Values estimated by a neural network for known or invented materials (not simulated directly)

With ML-r²SCAN, we obtain for H$_3$Y (#165) an imaginary part of the dielectric constant due to interband transitions at 2 eV of 1.1.
With ML-r²SCAN, we obtain for V2Mo6Al (C2/m) an imaginary part of the dielectric constant due to interband transitions at 2 eV of 33.